1. Al0.5Ga0.5As0.25Sb0.75/Ga0.625Al0.375Sb on In0.6875Ga0.3125As(001): ML-HSE06+SOC (remark: this method failed a lab check) electron barrier from the first layer into the second -0.04 eV
2. InSb0.0625As0.9375/GaSb0.4375As0.5625 on GaSb(001): ML-HSE06+SOC (remark: this method failed a lab check) electron barrier from the first layer into the second 0.39 eV
3. InP0.4375As0.5625/In0.1875Ga0.8125As0.375Sb0.625 on GaP(001): ML-HSE06+SOC (remark: this method failed a lab check) electron barrier from the first layer into the second 0.34 eV
4. Al0.875Ga0.125As0.0625P0.9375/Ga0.875Al0.125P on GaP(110): ML-HSE06+SOC (remark: this method failed a lab check) electron barrier from the first layer into the second 0.47 eV
5. Zn0.3125Hg0.6875Te/Mg0.1875Cd0.8125Te on CdTe(110): ML-HSE06+SOC (remark: this method failed a lab check) electron barrier from the first layer into the second 0.95 eV
6. In0.5Al0.5As0.5625P0.4375/In0.6875Al0.125Ga0.1875As on InP(001): ML-HSE06+SOC (remark: this method failed a lab check) electron barrier from the first layer into the second -0.67 eV
7. GaSb0.25P0.75/Ga0.75Al0.25As on InSb(001): ML-HSE06+SOC (remark: this method failed a lab check) electron barrier from the first layer into the second 0.02 eV
8. In0.1875Ga0.8125As0.625P0.375/Ga0.25Al0.75As on GaAs(001): ML-HSE06+SOC (remark: this method failed a lab check) electron barrier from the first layer into the second 0.21 eV
9. In0.5625Al0.1875Ga0.25As/InP on GaSb(110): ML-HSE06+SOC (remark: this method failed a lab check) electron barrier from the first layer into the second 0.17 eV
10. GaSb/In0.25Ga0.75As0.1875Sb0.8125 on AlSb(001): ML-HSE06+SOC (remark: this method failed a lab check) electron barrier from the first layer into the second -0.28 eV
11. Ge/In0.375Al0.625As0.625P0.375 on GaAs(001): ML-HSE06+SOC (remark: this method failed a lab check) electron barrier from the first layer into the second 0.16 eV
12. In0.125Al0.375Ga0.5As0.1875Sb0.8125/In0.9375Ga0.0625As0.5Sb0.5 on InAs(001): ML-HSE06+SOC (remark: this method failed a lab check) electron barrier from the first layer into the second -0.77 eV
13. ZnSe0.5625S0.4375/GaAs0.125P0.625Sb0.25 on Si(001): ML-HSE06+SOC (remark: this method failed a lab check) electron barrier from the first layer into the second 0.11 eV
14. Zn0.6875Hg0.3125Se/In0.4375Al0.0625Ga0.5As0.875Sb0.125 on GaSb(001): ML-HSE06+SOC (remark: this method failed a lab check) electron barrier from the first layer into the second -0.04 eV
15. In0.0625Al0.4375Ga0.5N/Al0.375Ga0.625N on AlP(0001): ML-HSE06+SOC (remark: this method failed a lab check) electron barrier from the first layer into the second 0.12 eV
16. In0.75Al0.1875Ga0.0625As/Ga0.625Al0.375Sb on GaSb(001): ML-HSE06+SOC (remark: this method failed a lab check) electron barrier from the first layer into the second 1.01 eV
17. In0.125Ga0.875Sb/In0.375Al0.625As0.4375Sb0.5625 on GaSb(001): ML-HSE06+SOC (remark: this method failed a lab check) electron barrier from the first layer into the second 0.22 eV
18. Cd0.375Hg0.625Te/CdTe0.6875Se0.3125 on CdTe(110): ML-HSE06+SOC (remark: this method failed a lab check) electron barrier from the first layer into the second 0.40 eV
19. Ge0.5Si0.5/GaSb on Si0.46875Ge0.53125(110): ML-HSE06+SOC (remark: this method failed a lab check) electron barrier from the first layer into the second -0.12 eV
20. GaAs/Ga0.875In0.125P on InP(001): ML-HSE06+SOC (remark: this method failed a lab check) electron barrier from the first layer into the second 0.23 eV
21. InP0.0625As0.9375/Ga0.5Al0.5As on InP(110): ML-HSE06+SOC (remark: this method failed a lab check) electron barrier from the first layer into the second 0.60 eV
22. Zn0.0625Mg0.9375S0.75Se0.25/MgS0.875Se0.0625Te0.0625 on Ge(001): ML-HSE06+SOC (remark: this method failed a lab check) electron barrier from the first layer into the second 0.07 eV
23. GaSb/InAs0.75P0.1875Sb0.0625 on InP0.5625Sb0.4375(110): ML-HSE06+SOC (remark: this method failed a lab check) electron barrier from the first layer into the second -0.84 eV
24. CdSe0.4375S0.5625/In0.25Al0.75As0.1875Sb0.8125 on Al0.5625Ga0.4375As0.25Sb0.75(001): ML-HSE06+SOC (remark: this method failed a lab check) electron barrier from the first layer into the second 1.15 eV
25. Ga0.1875In0.8125As/In0.4375Al0.0625Ga0.5As0.875Sb0.125 on GaAs(001): ML-HSE06+SOC (remark: this method failed a lab check) electron barrier from the first layer into the second 0.30 eV
26. InP0.25As0.75/Al0.625In0.375As on InP(110): ML-HSE06+SOC (remark: this method failed a lab check) electron barrier from the first layer into the second 0.63 eV
27. Zn0.5Hg0.5S/Si on In0.125Al0.875Sb(001): ML-HSE06+SOC (remark: this method failed a lab check) electron barrier from the first layer into the second -0.01 eV
28. In0.625Al0.25Ga0.125As/InP0.1875Sb0.8125 on InP(001): ML-HSE06+SOC (remark: this method failed a lab check) electron barrier from the first layer into the second 0.17 eV
29. In0.9375Al0.0625As0.1875P0.8125/GaP on In0.875Al0.125As(001): ML-HSE06+SOC (remark: this method failed a lab check) electron barrier from the first layer into the second -0.07 eV
30. Zn0.625Hg0.375S/In0.0625Ga0.9375As0.625Sb0.375 on GaAs(001): ML-HSE06+SOC (remark: this method failed a lab check) electron barrier from the first layer into the second 0.54 eV
31. Hg0.375Zn0.625S0.3125Te0.6875/Zn0.5Mg0.5S0.25Te0.75 on Hg0.0625Zn0.9375Te(001): ML-HSE06+SOC (remark: this method failed a lab check) electron barrier from the first layer into the second 0.97 eV
32. InAs/InSb0.5As0.5 on InAs(001): ML-HSE06+SOC (remark: this method failed a lab check) electron barrier from the first layer into the second 0.30 eV